Approximate values: calculated results with some random noise added.

The predicted energy of the substitutional solute deep inside the Si region, relative to the primary interface site for In in place of Ge or Si at the interface of Ge on Si(111) (1.95×10¹⁴ per cm²), using approximate r²SCAN, is about 0.45 eV.
Approximate r2SCAN+rVV10 with HSE06 band edges valence-band offset (bottom layer minus the top layer) for monolayer SnSe2 stacked on monolayer HfSeS (remark: this method failed a lab check: barrier for holes): about 0.2 eV.
The approximate r²SCAN data give the 3D migration energy barrier E_m for interstitial fluorine (F_i) diffusion in NiSi2 (Fm-3m, fluorite-type) as 0.70 eV.
This section concerns a substitutional zirconium impurity at the scandium site paired with a vacant scandium site in cubic Sc2O3 (Ia-3), whose binding energy of the complex (energy cost of separating the pair) for neutral defects in approximate HSE06 is about 3.74 eV.
Going by approximate r2SCAN (VASP, relaxed), the Φ_Bn shift for Ga for Si in the film (site 1, with 6 Ti and 2 Si as neighbours) at a contact of amorphous Ti0.50Si0.50 on Si, sample 11 should be 0.01 eV.
Applied to As migration by the vacancy mechanism in SiC (F-43m, 3C, on Si's site, paired with a vacancy of Si, charge +1) (remark: In r2SCAN the search met a form with two or more host atoms on other elements' sites, 2.7 eV under the path's top; The program warned of excitonic_instability at the lowest form or on the highest hop, so an electronic state may not be the lowest; At the highest saddle the closed shell isn't the lowest electronic state; If the spin changes on the way, to 2 unpaired electrons, the barrier in r2SCAN could be as low as 5.59 eV; If the spin changes on the way, to 2 unpaired electrons, the barrier in HSE06 could be as low as 6.25 eV), approximate HSE06 gives the 3D migration energy barrier E_m as about 6.82 eV.
Here the band offset shift (In0.5Al0.5As − InP) for the B-on-Al or B-on-In substitutional defect at the interface of In0.5Al0.5As on (001) InP (0.72×10¹⁴/cm²) is given by approximate r²SCAN as 0.02 eV.
Going by approximate HSE06, the ΔE_m for migration in the (0 0 1) plane for interstitial sulfur (S_i) diffusion in AlN (P6_3mc, wurtzite, q = -2) (remark: r2SCAN's barrier changed by +0.35 eV from the smaller supercell to the larger, so it may not be converged in the cell's size) should be 0.87 eV.
Based on approximate r2SCAN+rVV10, the W_sep for a film of PbSe(100) on SrCuAs(10-10) is estimated at about 0.73 J/m².
